README: all listed values are machine-learned estimates of what the stated method would give and should not be cited as calculations or measurements. Some random noise has been added.

Within the ML-r2SCAN approximation, the work of separation for the Rh(001)/B-terminated aluminium diboride-type NbB2(0001) junction incorporating 6.9 atoms of P per square nanometre (remark: not checked against measurements) takes the value 1.1 J/m2.
For the relaxed work of adhesion of Sr(111) on CuAl2-type W2B(101) with 9.0e14 atoms/cm² of B between them (remark: this method has passed no lab check, and failed one on pairs that react), ML-r²SCAN+rVV10 yields 3.0 J/m2.
At the ML-r²SCAN+rVV10 level, the relaxed work of separation for a layer of Os(0001) on a substrate of TiO2(100) (rutile type) with F at an areal density of 5.9 nm^-2 sandwiched between them (remark: this method failed a lab check: a work of adhesion's change between two substrates) is 2.01 J/m2.
Within the ML-r²SCAN+rVV10 approximation, the impurity-modified work of separation for Pd(111) bonded to HfO2(111) (baddeleyite type) with B at a dose of 7.2e14 cm^-2 in between (remark: this method failed a lab check: a work of adhesion's change between two substrates) takes the value about 0.96 J/m2.
The value we adopt for the ML-r²SCAN+rVV10 impurity-modified work of separation of the Ru(0001)/rutile-type RuO2(101) junction incorporating C at 0.20 monolayer coverage (remark: this method has passed no lab check, and failed one on pairs that react) is 2.3 J/m2.
Entry for B-type pentoxide-type Ta2O5(100) covered first with 8.4 O atoms per square nanometre and then with Sb(0001) (remark: not checked against measurements): ML-r2SCAN work of separation after relaxation = about 0.0 J/m2.
For a system consisting of rutile-type MgF2(110) covered first with 5.1 Mn atoms per square nanometre and then with Cu(111) (remark: this method failed a lab check: a work of adhesion's change between two substrates), the ML-r²SCAN+rVV10 relaxed work of separation is 1.0 J/m2.
